crystal & symmetry & case & method & remark & result \\
\hline
BaMo$_{2}$Se$_{3}$(PSe$_{4}$)(P$_{2}$Se$_{7}$) & Cc, no. 9 & - & ML-r2SCAN+U and HSE06 & - & intensity of the strongest IR band 490 km/mol \\
Ba$_{2}$GeS$_{2}$O$_{3}$ & C2, no. 5 & - & ML-DFT (r2SCAN) & - & unsigned hydrostatic piezo coefficient d$_{h}$ 1.6 pC/N \\
CsTbS$_{2}$ & R$\bar{3}$m, no. 166 & at a temperature of 300 K & ML-r2SCAN+rVV10 & - & C$_{V}$ 1.3 MJ/(m³ K) \\
SnB$_{2}$O$_{3}$F$_{2}$ & P31m, no. 157 & - & ML-DFT (r2SCAN) & - & highest piezoelectric harvester figure of merit 4.4 GPa \\
VFe$_{5}$B$_{2}$ & R$\bar{3}$m, no. 166 & - & ML-DFT (r2SCAN) & - & root-mean-square Fermi velocity 2.8 ×10⁵ m/s \\
Ca$_{5}$PdMo$_{2}$ & I4/mcm, no. 140 & - & ML-DFT (r2SCAN) & - & speed of sound (transverse waves) 2.2 km/s \\
CaLaNi$_{2}$Ge$_{2}$ & P$\bar{3}$m1, no. 164 & - & ML-DFT (r2SCAN) & - & ε″ (interband, 1.5 eV) 15 \\
Y2ZrCu5Sn4 & Cmm2 & - & ML-DFT (r2SCAN) & - & mass per unit volume 7.6 g cm⁻³ \\
Mg$_{3}$SiAsP$_{2}$ & R$\bar{3}$c, no. 167 & - & ML-r2SCAN+rVV10 & - & vibrational free energy F$_{vib}$ at T = 1000 K -308 meV/atom \\
Ca$_{2}$LaTaO$_{6}$ & P2$_{1}$/c, no. 14 & at a temperature of 300 K & ML-DFT (r2SCAN) & - & lattice thermal diffusivity 0.7 mm²/s \\
Ti$_{2}$MnIr$_{2}$AuMg$_{2}$ & P$\bar{4}$m2, no. 115 & - & ML-DFT (r2SCAN) & probably metallic, and in good metals electrons carry most of the heat & κ$_{L}$,min 0.81 W/(m·K) \\
AgCu$_{6}$Zn$_{5}$ & Immm, no. 71 & - & ML-DFT (r2SCAN) & - & energy width ΔE of the hyperbolic window 0.00 eV \\